Estimates for ideal, clean interfaces

[estimated r2SCAN+rVV10] film of CuSe2(101) on WN(10-10): work per unit area to separate the interface into two free surfaces = 0.63 J/m^2
[estimated r2SCAN+rVV10] film of TiGe2(010) on Si2N2O(010) (remark: this method failed a lab check: work of separation): work per unit area to separate the interface into two free surfaces = 1.93 J/m^2
[estimated r2SCAN+rVV10] P63/mmc Ru(0001) on Imm2 Cu2SnTe3(101): work per unit area to separate the interface into two free surfaces = 2.46 J/m^2
[estimated r2SCAN+rVV10] film of MgPd(110) on GaSb(110) (remark: this method failed a lab check: work of separation): work per unit area to separate the interface into two free surfaces = 1.48 J/m^2
[estimated r2SCAN+rVV10] film of Mo2N(101) on PdGe(101): work per unit area to separate the interface into two free surfaces = 3.88 J/m^2
[estimated r2SCAN+rVV10] film of BeO(11-20) on ThNiSn(110): work per unit area to separate the interface into two free surfaces = 0.72 J/m^2
[estimated r2SCAN+rVV10] film of Ta2B(001) on KH(110) (remark: this method failed a lab check: work of separation): work per unit area to separate the interface into two free surfaces = 0.96 J/m^2
[estimated r2SCAN+rVV10] film of Ta2Se(001) on CsN3(101) (remark: this method failed a lab check: work of separation): work per unit area to separate the interface into two free surfaces = 0.25 J/m^2
[estimated r2SCAN+rVV10] P63/mmc Pt2B(0001) on Pm-3m ThRh3(111): work per unit area to separate the interface into two free surfaces = 3.86 J/m^2
[estimated r2SCAN+rVV10] film of AlGaAs2(001) [zincblende (100)] on SrZnF4(001): work per unit area to separate the interface into two free surfaces = 0.93 J/m^2
[estimated r2SCAN+rVV10] film of tetragonal HfO2(100) on MgAl2C2(0001): work per unit area to separate the interface into two free surfaces = 1.43 J/m^2
[estimated r2SCAN+rVV10] I-42d CuInTe2(001) on Pa-3 PtAs2(110): work per unit area to separate the interface into two free surfaces = 1.31 J/m^2